These calculated values have been blurred a little, so none is exact.

For the peak energy of the highest guest-atom jump of Mn migration by the vacancy mechanism in Rh (Fm-3m, fcc, on Rh's site, paired with a vacancy of Rh), approximate r²SCAN yields about 0.74 eV.
[approximate r²SCAN (VASP, relaxed)] The electron injection barrier shift for sample 7 of the junction between amorphous Ti0.50Si0.50 and the underlying Si with one C atom in an interstice of the film (site 1, coordination shell of 2 Ti and 2 Si) is 0.0 eV.
The value we adopt for the approximate r²SCAN energy on the substitutional site in the first atomic layer of Si relative to the main interface site of Al_Si at the GaP/Si(001) heterointerface (areal density 1.69 × 10¹⁴ cm⁻²) is about 0.0 eV.
Estimated peak energy of the highest guest-atom jump for In migration by the vacancy mechanism in GeO2 (P42/mnm, rutile, on Ge's site, paired with a vacancy of Ge, charge -5) (remark: The guest and the vacancy have formal charges of one sign, so they may repel, and be kept together only by the definition) (approximate HSE06): about 2.19 eV.
Applied to B on Al's site next to interstitial N in wurtzite AlN (P63mc), approximate HSE06 gives the (0/−) CTL above the VBM as 2.7 eV.
Approximate r²SCAN+rVV10 with HSE06 band edges puts the CBO (Mo0.25W0.75S2 relative to HfSeS) for a Mo0.25W0.75S2/HfSeS van der Waals heterostructure at about 0.85 eV.
The approximate HSE06+SOC value of the VBO (In0.4375Al0.5625Sb relative to Al0.6875Ga0.3125Sb) for the In0.4375Al0.5625Sb/Al0.6875Ga0.3125Sb interface (substrate: GaSb(001)) is 0.1 eV.
[approximate r²SCAN+rVV10] The ideal work of separation for silver(111) in contact with molybdenum mononitride (10−10) is 1.55 J/m2.
For substitutional Tl on Ge or Si sites at the Si0.75Ge0.25/Si(110) interface (areal density 1.19 × 10¹⁴ cm⁻²) (remark: the alloy is an ordered stand-in), we find the approximate r²SCAN E(impurity at interface) − E(impurity in bulk Si) to be about -0.09 eV.
The predicted CBO (HfS3 relative to SnS) for a hafnium trisulfide/tin monosulfide van der Waals heterostructure, using approximate r²SCAN+rVV10 with HSE06 band edges, is -1.42 eV.
In the approximate HSE06 description of Al on Sn's site next to N on O's site in rutile SnO2 (P42/mnm), the metastable (2+/+) CTL below the CBM is 0.4 eV.
The approximate HSE06 E(impurity at interface) − E(impurity in bulk Si) for substitutional In on Ge or Si sites at the Si0.5Ge0.5/Si(001) interface (areal density 1.69 × 10¹⁴ cm⁻²) (remark: the alloy is an ordered stand-in) is -0.3 eV.
In this work, the strongest segregation energy for the Co(W) alloy at 800 K at the approximate r²SCAN level is about -0.7 eV.
With approximate r²SCAN (Ansatz, on VASP's structure, k points: 4, spin orbit: False), the segregation energy E_seg from the bulk for Sb for Si in plane 1 (site 1, with 2 Pt and 2 Si as neighbours) at a contact of amorphous Pt0.50Si0.50 on Si, sample 2 is about -1.0 eV.
In this work, the ideal work of separation for P-6m2 ZrTe(10-10) on Fd-3m ZnRh2O4(100) (remark: this method failed a lab check: work of separation) at the approximate r²SCAN+rVV10 level is about 1.5 J/m2.
